Surrogate-model predictions

Au(111) (Fm$\bar{3}$m) covered by CoSi$_{2}$(110) (Fm$\bar{3}$m) was studied in surrogate r²SCAN+rVV10, where its work of separation W$_{sep}$ equals 2.63 J/m².
P63/mmc Ti2AlN(0001) on I4/mmm WSi2(110) was studied in surrogate r²SCAN+rVV10, where its work of separation W$_{sep}$ equals 5.23 J/m².
TaN(11$\bar{2}$0) (P$\bar{6}$m2) covered by ScB$_{12}$(110) (Fm$\bar{3}$m) was studied in surrogate r²SCAN+rVV10, where its work of separation W$_{sep}$ equals 4.05 J/m².
Within surrogate r²SCAN+rVV10, LaYO$_{3}$(100) (Pnma) covered by CuAlTe$_{2}$(110) (I$\bar{4}$2d) is found to have a work of separation W$_{sep}$ of 1.38 J/m².